Approximate values: calculated results with some random noise added.

Density functional theory with approximate r2SCAN (Ansatz, on a learned potential's structure, coarse mesh) puts the average segregation energy per defect for Cu Σ11(332) GB + C_i (site 1, 2× supercell) at about -0.8 eV.
The approximate r2SCAN (Ansatz, on a learned potential's structure, coarse mesh) data give the average segregation energy per defect for the Mo Σ3(111) grain boundary with S substituted at the tight site as about -2.53 eV.
Question: For the Cu Σ5(100) twist boundary with V_Cu at the compressed site, what is the average segregation energy per defect in approximate LDA (VASP, on a learned potential's structure)? Answer: about -0.19 eV.
The predicted average segregation energy per defect for a Σ = 13 (320) CSL boundary in molybdenum (second configuration) containing one carbon impurity in each of interstices 1 and 2, using approximate HSE06 (Ansatz, on a learned potential's structure, coarse mesh), is about -2.81 eV.
Turning to a Σ13(510) grain boundary in Mo with C at interstitial site 1 and O at the roomy substitutional site, the approximate r2SCAN average segregation energy per defect amounts to about -1.32 eV.
Evaluating the average segregation energy per defect for a Ru (10-11) GB with N segregated to interstitial site 2 and C to interstitial site 3 with approximate LDA (VASP, on a learned potential's structure, mesh ang: 32) gives -0.62 eV.
Here the average segregation energy per defect for a Σ13(134) grain boundary in Mo with vacancies at both the loose site and the tight site is given by approximate LDA (VASP, on a learned potential's structure, mesh ang: 32) as -2.4 eV.
Result for the Cu Σ9(221) grain boundary with a vacancy at the loose site, approximate r2SCAN level, average segregation energy per defect: about -1.41 eV.
The approximate LDA (Quantum ESPRESSO, on a learned potential's structure, mesh ang: 32) average segregation energy per defect for a Σ = 7 (123) CSL boundary in molybdenum (cell multiplied by 2) with S inserted at interstitial position 1 and O in place of the tightly packed Mo atom is about -2.18 eV.
Within the approximate r2SCAN (Ansatz, on a learned potential's structure, grain ang: 14, mesh ang: 32, relaxed ang: 10) approximation, the average segregation energy per defect for the Mo Σ5(210) GB with interstitial O (site 1), interstitial S (site 2) and a vacancy (expanded site) in a 2× supercell takes the value -2.21 eV.
Density functional theory with approximate r2SCAN puts the average segregation energy per defect for the second variant of the Σ7(123) boundary in molybdenum with carbon occupying interstice 2 at -2.1 eV.
Question: For Mo Σ3(111) with C_i at GB site 1, what is the average segregation energy per defect in approximate r2SCAN (VASP, on a learned potential's structure, cutoff ev: 450, mesh ang: 32, semicore: True)? Answer: about -2.55 eV.
Approximate r2SCAN predicts the average segregation energy per defect for the C-doped Ru (11-24) GB (interstitial site 3) to be -0.60 eV.
Going by approximate r2SCAN, the average segregation energy per defect for a Σ11(113) grain boundary in Cu with its tight atom taken out, in a 2-fold cell should be about 0.0 eV.
Note on Ru (10-15) GB structure 2 with O_i at site 2: average segregation energy per defect with approximate LDA (VASP, on a learned potential's structure) is about -2.8 eV.
The approximate LDA (Quantum ESPRESSO, on a learned potential's structure) average segregation energy per defect for a Σ9(221) grain boundary in Cu with substitutional S at the tight site is -0.6 eV.
